According to ML-r²SCAN+rVV10, Sr4Ca2Sb2AsP(1 0 1) (Pnma, No. 62) has a tensile surface stress τ averaged over in-plane directions of 0.19 N/m.
At the ML-DFT (r2SCAN) level, MoWC2(1 1 2) (I4/mcm, No. 140) shows a tensile surface stress τ averaged over in-plane directions of 3.30 N/m.
According to ML-DFT (r2SCAN), Mn3NiO(1 1 0) (Pm-3m, No. 221) has a tensile surface stress τ averaged over in-plane directions of 1.03 N/m.
According to ML-DFT (r2SCAN), Cu2HgSnSe2O2(1 0 0) (C2, No. 5) has a tensile surface stress τ averaged over in-plane directions of 0.08 N/m.